{"compound": "Y8Si3SeCu4", "space_group": "R-3m, rhombohedral", "method": "ML-r2SCAN", "imaginary part of the interband dielectric function at 1 eV": 22.8}
{"compound": "Mg2RhAl4Ge2", "space_group": "I4/mmm, tetragonal", "method": "ML-r2SCAN", "unscreened Drude ħω_p [eV]": 3.56}